Surrogate-model predictions

ML-estimated HSE gives Pt on Ge's site next to Re on Ge's site in diamond-cubic Ge (Fd-3m) a binding energy of the complex (neutral defects, positive = bound) of 1.5 eV. ML-HSE gives the complex formed by a Mg atom occupying a Zn lattice site and a Ti atom occupying a Zn lattice site in cubic zinc telluride a binding energy of the complex (neutral defects, positive = bound) of 0.1 eV. ML-estimated HSE predicts that the complex formed by a F atom occupying an O lattice site and a Sc atom occupying an In lattice site in cubic diindium trioxide has a binding energy of the complex (F_{O}• + Sc_{In}× → (F_{O}–Sc_{In})•, positive = bound) of 0.12 eV. ML-HSE predicts that the complex formed by an Ag atom occupying a Si lattice site and a Zr atom occupying a Si lattice site in quartz (silicon(IV) oxide) (P3₂21, trigonal) has a binding energy of the complex (Fermi energy at mid-gap, positive = bound) of 0.4 eV. ML-predicted HSE predicts that the complex formed by a Fe atom occupying an Al lattice site and a Ga atom occupying an Al lattice site in corundum (aluminum(III) oxide) has a binding energy of the complex (neutral defects, positive = bound) of 0 eV. surrogate HSE predicts that P on Si's site next to interstitial Cu in diamond cubic Si (Fd-3m) has a binding energy of the complex (neutral defects, positive = bound) of 0.45 eV. estimated HSE predicts that the complex formed by a Li interstitial defect and a Ni interstitial defect in monoclinic hafnium(IV) oxide has a binding energy of the complex (Liᵢ× + Niᵢ′ → (Liᵢ–Niᵢ)′, positive = bound) of 0.74 eV. ML-estimated HSE gives the complex formed by a Hf atom occupying an Y lattice site and a Mg atom occupying an Y lattice site in bixbyite yttrium sesquioxide a binding energy of the complex (Hf_{Y}• + Mg_{Y}× → (Hf_{Y}–Mg_{Y})•, positive = bound) of 0.17 eV.